Within ML-r²SCAN, Ru/Ta site exchange in tetragonal intermetallic TaRuPd₂ (I4/mmm) (charge: 0) is found to have an energy cost of swapping two nearby atoms of 0.97 eV.
Within ML-r2SCAN with HSE06 band edges, IrSn2 on GaN(10-10) (remark: this method failed a lab check) is found to have a Schottky barrier Φ_n of 1.29 eV.
Within ML-r2SCAN+rVV10, Ge2AtGaSe5 (Cmc21) (remark: without LO-TO splitting) is found to have a highest phonon wavenumber at q = 0 (without LO–TO splitting) of 315 cm-1.
the interface between largely disordered Ba₃V and amorphous HfO₂ was studied in ML-r²SCAN (remark: a learned potential made the glass; this method failed a lab check), where its effective work function of the metal on the dielectric equals 3.27 eV.
Within ML-r²SCAN, tetragonal calcium platinum nickel silicide (Ca₂Pt₄NiSi₃) (P-4m2) is found to have a modulus of elasticity in shear of 33.5 GPa.
monoclinic titanium tantalum nitride (Ti₄TaN₇) (C2) was studied in ML-HSEsol, where its estimated E_g equals 0.99 eV.
A vacant Sc site in orthorhombic scandium indium oxide (ScInO₃) (Pnma) (in the growth that favours it most) was studied in ML-r2SCAN with HSE06 band edges (remark: further charges may be stable), where its ΔH_f (E_F = E_VBM + E_g/2) equals 2.37 eV.
Within ML-r²SCAN, C-doped Ir at 400 K is found to have a GB segregation free energy of -1.24 eV.
Bi2MgHfO6 (R3) was studied in ML-r²SCAN (remark: without LO-TO splitting), where its highest phonon wavenumber at q = 0 (without LO–TO splitting) equals 679 cm-1.
Within ML-r²SCAN, monoclinic sodium lithium beryllium telluride (NaLi₅BeTe₄) (C2/c) (remark: without LO-TO splitting) is found to have a highest phonon wavenumber at q = 0 (without LO–TO splitting) of 487 cm-1.
Within ML-RPBE, the (131) monoclinic intermetallic Ag₂Au₈Zn surface (C2/m) is found to have a DFT-RPBE adsorption energy E_ads of H of 0.25 eV.
Within ML-r²SCAN, LuFeNi2 (Cmcm) is found to have a modulus of elasticity in shear of 56 GPa.